Surrogate-model predictions

Formula & Functional & Remark & Result \\
\hline
NdSb(100) (Fm$\bar{3}$m) on top of IrO$_2$(101) (P4$_2$/mnm) & ML-predicted r2SCAN+rVV10 & - & work of separation (WoS) 2.5 J m-2 \\
V$_3$Sn(100) (Pm$\bar{3}$n) on top of Pd(100) (Fm$\bar{3}$m) & ML-predicted r2SCAN+rVV10 & - & work of separation (WoS) 4.4 J m-2 \\
Pa(110) (I4/mmm) on top of Cr$_5$B$_3$(101) (I4/mcm) & ML-predicted r2SCAN+rVV10 & - & work of separation (WoS) 5.3 J m-2 \\
TaO$_2$(101) (P4$_2$/mnm) on top of Cu$_3$Sn(100) (Pmmn) & ML-predicted r2SCAN+rVV10 & - & work of separation (WoS) 1.9 J m-2 \\
RuGa$_2$(111) (Fddd) on top of GeSe(100) (Pnma) & ML-predicted r2SCAN+rVV10 & - & work of separation (WoS) 1 J m-2 \\
Pa-3 CuS2(110) on F-43m BP(110) & ML-predicted r2SCAN+rVV10 & this method failed a lab check: work of separation & work of separation (WoS) 1.4 J m-2 \\
Zr$_2$Si(101) (I4/mcm) on top of Mg$_2$NF(101) (I4$_1$/amd) & ML-predicted r2SCAN+rVV10 & this method failed a lab check: work of separation & work of separation (WoS) 1.5 J m-2 \\
P63/mmc La(0001) on I4/mmm MoSi2(110) & ML-predicted r2SCAN+rVV10 & - & work of separation (WoS) 2.8 J m-2 \\
ScSe(100) (Fm$\bar{3}$m) on top of LuMg(100) (Pm$\bar{3}$m) & ML-predicted r2SCAN+rVV10 & - & work of separation (WoS) 2 J m-2 \\
Rh(111) (Fm$\bar{3}$m) on top of IrO$_2$(101) (P4$_2$/mnm) & ML-predicted r2SCAN+rVV10 & - & work of separation (WoS) 3.2 J m-2 \\
HfC(100) (Fm$\bar{3}$m) on top of ZrSi$_2$(021) (Cmcm) & ML-predicted r2SCAN+rVV10 & - & work of separation (WoS) 2.1 J m-2 \\
MoN(10$\bar{1}$0) (P6$_3$mc) on top of BaZnF$_4$(010) (Cmc2$_1$) & ML-predicted r2SCAN+rVV10 & this method failed a lab check: work of separation & work of separation (WoS) 0.9 J m-2 \\
R-3m LiPb(10-11) on I-4 ZnAl2Se4(001) & ML-predicted r2SCAN+rVV10 & this method failed a lab check: work of separation & work of separation (WoS) 1.3 J m-2 \\
PtGe$_2$(010) (Pnnm) on top of AgGaS$_2$(101) (I$\bar{4}$2d) & ML-predicted r2SCAN+rVV10 & this method failed a lab check: work of separation & work of separation (WoS) 1 J m-2 \\
CuPd(110) on a rock salt-type NaF(001) substrate & ML-predicted r2SCAN+rVV10 & this method failed a lab check: a work of adhesion's change between two substrates & interfacial cleavage energy 0.5 J m-2 \\
TaMoN(001) (P4/nmm) on top of Ti(10$\bar{1}$0) (P6$_3$/mmc) & ML-predicted r2SCAN+rVV10 & - & work of separation (WoS) 3.4 J m-2 \\
Nb$_3$B$_4$(001) (Immm) on top of Hf$_3$Ge$_2$(100) (P4/mbm) & ML-predicted r2SCAN+rVV10 & - & work of separation (WoS) 4.1 J m-2 \\
Pm-3m HoTl(110) on Pm-3m PdCu3(110) & ML-predicted r2SCAN+rVV10 & - & work of separation (WoS) 3.3 J m-2 \\
ZnSnSb$_2$(100) (I$\bar{4}$2d) on top of CdSnAs$_2$(100) (I$\bar{4}$2d) & ML-predicted r2SCAN+rVV10 & - & work of separation (WoS) 1.4 J m-2 \\
Ca(001) on a rock salt-type SrO(110) substrate & ML-predicted r2SCAN+rVV10 & this method failed a lab check: a work of adhesion's change between two substrates & interfacial cleavage energy 1.3 J m-2 \\
Cmcm ScSi(010) on F-43m TbNiSb(110) & ML-predicted r2SCAN+rVV10 & this method failed a lab check: work of separation & work of separation (WoS) 2.1 J m-2 \\
VTc(110) (Pm$\bar{3}$m) on top of RuO$_2$(110) (P4$_2$/mnm) & ML-predicted r2SCAN+rVV10 & - & work of separation (WoS) 4.4 J m-2 \\
La(111) on a C40-type VSi$_2$(0001) substrate & ML-predicted r2SCAN+rVV10 & this method has passed no lab check, and failed one on pairs that react & interfacial cleavage energy 2.8 J m-2 \\
Ni(111) (Fm$\bar{3}$m) on top of CsAu(110) (Pm$\bar{3}$m) & ML-predicted r2SCAN+rVV10 & this method failed a lab check: work of separation & work of separation (WoS) 1.3 J m-2 \\
Ba$_2$PbO$_4$(001) (I4/mmm) on top of LiBr(100) (Fm$\bar{3}$m) & ML-predicted r2SCAN+rVV10 & - & work of separation (WoS) 0.5 J m-2 \\
NiGe(001) (Pnma) on top of Li$_3$Sb(100) (Fm$\bar{3}$m) & ML-predicted r2SCAN+rVV10 & this method failed a lab check: work of separation & work of separation (WoS) 1.4 J m-2 \\
Pa(101) (I4/mmm) on top of InSe(0001) (P6$_3$/mmc) & ML-predicted r2SCAN+rVV10 & this method failed a lab check: work of separation & work of separation (WoS) 2.2 J m-2 \\
Zr$_3$Al$_3$C$_5$(0001) (P6$_3$/mmc) on top of AgAlSe$_2$(101) (I$\bar{4}$2d) & ML-predicted r2SCAN+rVV10 & this method failed a lab check: work of separation & work of separation (WoS) 1.3 J m-2 \\
Ti$_2$GaC(0001) (P6$_3$/mmc) on top of Sr$_2$Si(100) (Pnma) & ML-predicted r2SCAN+rVV10 & this method failed a lab check: work of separation & work of separation (WoS) 2 J m-2 \\
MgAu(110) (Pm$\bar{3}$m) on top of CoPt(100) (P4/mmm) & ML-predicted r2SCAN+rVV10 & - & work of separation (WoS) 3.2 J m-2 \\
Pmmn Ag3Sn(001) on Fd-3m PrMg2(100) & ML-predicted r2SCAN+rVV10 & - & work of separation (WoS) 2.1 J m-2 \\
Fm-3m HfN(100) on Fd-3m LiGa(100) & ML-predicted r2SCAN+rVV10 & - & work of separation (WoS) 2 J m-2 \\